melt-quenched amorphous Te0.56S0.37Ge0.07 | ML-r²SCAN with HSE06's shift (remark: a learned potential made the glass; this method failed a lab check) | predicted Tauc optical gap: 0.70 eV
cubic Al3 Si1 (Pm-3m) | ML-DFT (r2SCAN) | bulk resistivity at room temperature: 4.62 uOhm cm
monoclinic Al3 As3 Bi2 Hg3 Se6 (P2_1/c) | ML-r²SCAN and r²SCAN+rVV10 | optical permittivity ε_opt: 10.0
Ga0.875Al0.125As/In0.4375Al0.5Ga0.0625P, (001) orientation, at the in-plane lattice constant of In0.5Al0.5As | ML-HSE06 with spin–orbit coupling (remark: this method failed a lab check) | conduction band offset ΔEc (positive if lower in Al0.125Ga0.875As): 0.26 eV